formula; space group; case; theory; remark; result
BiAlMoO6; Pm; -; ML-r²SCAN; without LO-TO splitting; ω_max(Γ) 900 cm^-1
NaTaW2Si6N12; P-62m; -; ML-r²SCAN; -; predicted electronic band gap 1.63 eV
monolayer GaTe on Co(10-10); -; -; ML-r²SCAN+rVV10 with HSE06 band edges; this method failed a lab check; n-type Schottky barrier height 0.61 eV
SnTiS3; I4/m; -; ML-r²SCAN; without LO-TO splitting; ω_max(Γ) 380 cm^-1
Ba2SrB3Sn3O9N3; R3; -; ML-HSE; -; high-frequency dielectric constant 3.44
Ni2TaRh; Fm-3m; -; ML-r²SCAN; without LO-TO splitting; ω_max(Γ) 237 cm^-1
Ag2ZnCoS3; P-4m2; -; ML-r²SCAN+rVV10; -; predicted electronic band gap 0.80 eV
TaRu(111) contact to rhombohedral BaTiO3(11-20); -; -; ML-r²SCAN+rVV10 with HSE06 band edges; this method failed a lab check; n-type Schottky barrier height 0.24 eV
Mn6ErS4; Cmcm; neutral S vacancy defect (VS), under sulfur-rich conditions; ML-r²SCAN; -; E_f 3.30 eV
Y12Hf8Zr8In3Cu; R-3m; -; ML-r²SCAN; -; shear modulus of elasticity 39.7 GPa
Ca57B28Ti15 metallic glass; -; -; ML-r²SCAN; a learned potential made the glass; formation energy per atom (E_form) -0.05 eV atom⁻¹
a-HfO2 with a crystalline Al3W overlayer, with 7 O/nm² at the interface; -; -; ML-r²SCAN; "a learned potential made the glass; this method failed a lab check"; effective work function (EWF) 3.58 eV
Ba2PuGeO6; Fm-3m; -; ML-r²SCAN; -; predicted electronic band gap 0.98 eV
CsYb(NH2)4; C2/c; -; ML-HSE; -; predicted electronic band gap 3.76 eV
amorphous Al70B21Sc9 oxynitride with 41% N; -; -; ML-r²SCAN+rVV10; a learned potential made the glass; mass density 2.97 g/cm3
amorphous Zr79Ta11Sr10 oxide; -; -; ML-r²SCAN; a learned potential made the glass; static dielectric constant 22.1